Within ML-r2SCAN meta-GGA, the (201) surface of tetragonal Ge2SiO6 (P42/mnm) is found to have a VBM depth below vacuum of 8.04 eV.

Within ML-r2SCAN meta-GGA, tetragonal VMn6Ge6 (P4/mmm) is found to have a plasma energy of 2.78 eV.